Surrogate-model predictions

Within ML-HSE, interstitial C next to interstitial C in zinc-blende ZnS (space group F-43m) is found to have a binding energy of the complex ((C$_{\mathrm{i}}$-C$_{\mathrm{i}}$)$^{0}$ formed from C$_{\mathrm{i}}^{0}$ + C$_{\mathrm{i}}^{0}$, positive means attraction) of 2.79 eV.

Within surrogate HSE, a defect pair of K in an interstitial position and substitutional As in diamond-cubic Ge is found to have a binding energy of the complex ((As$_{\mathrm{Ge}}$-K$_{\mathrm{i}}$)$^{2+}$ formed from As$_{\mathrm{Ge}}^{+}$ + K$_{\mathrm{i}}^{+}$, positive means attraction) of -0.27 eV.

Within surrogate HSE, Ba on Sn's site next to interstitial Cr in α-SnO (space group P4/nmm) is found to have a binding energy of the complex ((Ba$_{\mathrm{Sn}}$-Cr$_{\mathrm{i}}$)$^{3+}$ formed from Ba$_{\mathrm{Sn}}^{0}$ + Cr$_{\mathrm{i}}^{3+}$, positive means attraction) of 0.06 eV.

Within ML-estimated HSE, a defect pair of an Y-on-Zr substitution and a Ge-on-Zr substitution in ordered Hf$_{0.5}$Zr$_{0.5}$O$_2$ (space group Pc, No. 7) (an ordered alloy) is found to have a binding energy of the complex (Fermi level at the host's own trapped hole's level, positive means attraction) of 0.28 eV.